Approximate values: calculated results with some random noise added.

The approximate hybrid DFT (HSE06) value of the migration barrier (along [0 0 1]) for W interstitial migration in polar orthorhombic hafnium(IV) oxide (Pca21, orthorhombic, 6+ charge state) is about 2.23 eV.
Density functional theory with approximate DFT (r2SCAN) puts the lowest energy found relative to the nearest pair (charge 0, 4.56 Å apart) for a pair made of a substitutional Ga impurity at the Zr site and a substitutional Nb impurity at the Zr site in monoclinic zirconium(IV) oxide (P21/c, monoclinic) at about 0.22 eV.
In this work, the work of separation for the interface between CuZn(110) and SiO2(111) (α-cristobalite structure) (remark: this method failed a lab check: a work of adhesion's change between two substrates) at the approximate r2SCAN+rVV10 level is 0.60 J/m².
Checked the approximate DFT (r2SCAN) segregation energy per defect for the second variant of the Σ3 twist (110) copper grain boundary with a tight-site vacancy and an impurity S atom occupying interstice 3 and got -0.94 eV.
For a system consisting of a pair made of a substitutional Be impurity at the Al site and a substitutional Ca impurity at the Al site in wurtzite aluminium nitride (remark: the host may rearrange around Be_Al–Ca_Al(+2); the host may rearrange around Be_Al–Ca_Al(+1)), the approximate PBE0 transition level above valence band (+2/+1) is 0.6 eV.
